Estimated by a model fitted to DFT

According to ML-estimated r2SCAN+rVV10, a film of tetragonal Pd4Se(110) on tetragonal Mn3Ga(001) has a W_sep of 3.77 J/m².
According to ML-estimated r2SCAN+rVV10, a film of cubic ScPd3(100) on monoclinic zirconium triselenide (001) (remark: this method failed a lab check: work of separation) has a W_sep of 1.88 J/m².
At the ML-estimated r2SCAN+rVV10 level, P6222 TaGe2(10-11) on P-3m1 Ta2C(10-10) shows a W_sep of 4.51 J/m².
At the ML-estimated r2SCAN+rVV10 level, a film of orthorhombic copper monotelluride (001) on anti-ThCr2Si2-type La2BiO2(101) shows a W_sep of 0.72 J/m².
According to ML-estimated r2SCAN+rVV10, a film of cubic calcium oxide (100) on trigonal germanium dioxide (10-11) has a W_sep of 1.79 J/m².
At the ML-estimated r2SCAN+rVV10 level, a film of rhombohedral indium fluoride (01-12) on orthorhombic dicalcium germanide (001) shows a W_sep of 2.21 J/m².
At the ML-estimated r2SCAN+rVV10 level, Cd(0001) on RuB2(110) (ruthenium diboride structure) (remark: this method has passed no lab check, and failed one on pairs that react) shows a W_sep of 1.89 J/m².
According to ML-estimated r2SCAN+rVV10, Im-3m Fe(111) on P4/nmm Ta2Se(001) has a W_sep of 1.57 J/m².
According to ML-estimated r2SCAN+rVV10, a film of fcc platinum(100) on perovskite lanthanum lutetium oxide (100) (remark: this method failed a lab check: work of separation) has a W_sep of 1.91 J/m².
At the ML-estimated r2SCAN+rVV10 level, a film of fcc copper(110) on tetragonal yttrium pyrogermanate (100) (remark: this method failed a lab check: work of separation) shows a W_sep of 1.05 J/m².
At the ML-estimated r2SCAN+rVV10 level, P63/mmc La(0001) on Pbcn MgNb2O6(100) (remark: this method failed a lab check: work of separation) shows a W_sep of 1.57 J/m².
At the ML-estimated r2SCAN+rVV10 level, a film of α-Ti3SiC2(0001) on trigonal zirconium disulfide (0001) (remark: this method failed a lab check: work of separation) shows a W_sep of 2.74 J/m².